Predictions of a model fitted to DFT for known or invented materials.

Ga2Sc3Mg13 (P63/mmc, no. 194) was studied in ML-r2SCAN, where its room-temperature resistivity equals 30.9 micro-ohm cm.